A fitted model's guesses for real and hypothetical materials (not first-principles results).

Crystal	Functional	Remark	Mass density (ρ) [g cm⁻³]
a-Si$_{0.68}$Ti$_{0.18}$Ge$_{0.14}$O$_{2}$	ML-r2SCAN+rVV10	a learned potential made the glass	2.6
a-Ti$_{50}$Te$_{41}$Ag$_{9}$	ML-r2SCAN+rVV10	a learned potential made the glass	5.8
a-Nb$_{2}$O$_{5}$-SiO$_{2}$-Al$_{2}$O$_{3}$ (30.7 mol% Nb$_{2}$O$_{5}$ and 15.3 mol% Al$_{2}$O$_{3}$, balance SiO$_{2}$)	ML-r2SCAN+rVV10	a learned potential made the glass	3.2
a-Si$_{0.76}$Hf$_{0.24}$O$_{2}$	ML-r2SCAN+rVV10	a learned potential made the glass	3.6
a-Te$_{43}$Ag$_{41}$Ga$_{11}$Se$_{5}$	ML-r2SCAN+rVV10	a learned potential made the glass	6.9
a-Zn$_{0.82}$In$_{0.18}$O$_{1.09}$	ML-r2SCAN+rVV10	a learned potential made the glass	5.9
a-Se$_{52}$Te$_{19}$S$_{15}$As$_{14}$	ML-r2SCAN+rVV10	a learned potential made the glass	4.4
amorphous Zr76Ge24	ML-DFT (r2SCAN)	a learned potential made the glass	6.5
amorphous Ta$_{2}$O$_{5}$-doped SnO$_{2}$ (15.6 mol% Ta$_{2}$O$_{5}$)	ML-r2SCAN+rVV10	a learned potential made the glass	7.0
amorphous Zr50Al30Si20	ML-DFT (r2SCAN)	a learned potential made the glass	5.1
amorphous Si87Al13 oxynitride with 50% N	ML-r2SCAN+rVV10	a learned potential made the glass	2.8
Fe$_{72}$B$_{17}$Ta$_{11}$ metallic glass	ML-DFT (r2SCAN)	a learned potential made the glass	9.0